Estimates, from a fitted model

compound | ML-estimated Debye temperature [K]
Sn31Si12 | 255
Pr(Sb3Cu)4 | 235
MnCu2Si | 339
MnH8I6N2 | 144
W4Pt3 | 341
Rh0.996As3Pt0.004 | 364
SmOs2 | 232
Lu0.49Sc0.51MnSi | 391
PtF (R-3m) | 191
FeRhBi3 | 134
Zr2Pt | 204
La3Se3O2 | 243
SrMg2As2 | 346
Cu2.09Zn1.0388Cd0.0212Ge0.95Se4 | 265
NiC6 | 785
Te3N | 147
EuPrIr2O7 | 379
CeNiMn (P-62m) | 211
Sr1.6Ba0.4Ti2Sb2OF2 | 251
Nb0.76Ba0.04CoSb | 362
SrTi0.8Si1.2B2O8 | 609
Ta0.85Sc0.15Ga3 | 343
KIr2Ge2 | 222
Br5SiB2 | 140